These calculated values have been blurred a little, so none is exact.

The mean segregation energy ΔE_seg per point defect that approximate LDA (Quantum ESPRESSO, on a learned potential's structure) assigns to a Σ27(115) grain boundary in Ir with P at interstitial site 1 and H at interstitial site 3 is -2.0 eV.
Our approximate PBE0 estimate of the transition level ε(1+/2+) measured from the VBM for Ga on Hf's site next to Mg on Hf's site in HfZrO4 (Pc, an ordered alloy) (remark: the host may rearrange around Ga_Hf–Mg_Hf(+2); the host may rearrange around Ga_Hf–Mg_Hf(+1)) is 0.93 eV.
For the E_v(BaSrTi₂O₆) - E_v(Ba₂MgWO₆) for tetragonal BaSrTi₂O₆(110) [perovskite (100)] on top of cubic Ba₂MgWO₆(100), the approximate r²SCAN+rVV10 with HSE06 band edges value is about 0.21 eV.
The approximate r²SCAN+rVV10 with HSE06 band edges functional places the E_c(TeO₂) - E_c(SnS₂) for TeO₂/SnS₂ bilayer at 1.77 eV.
Next is the (Hᵢ–Si_In) defect complex in bixbyite In₂O₃, where approximate DFT-HSE06 puts the binding energy E_b (positive means attraction) for neutral defects at about 0.7 eV.
